{"formula": "film of Au2Pb on Si (110)", "xc": "ML-r2SCAN with HSE06 band edges", "remark": "this method failed a lab check", "electron barrier [eV]": 0.73}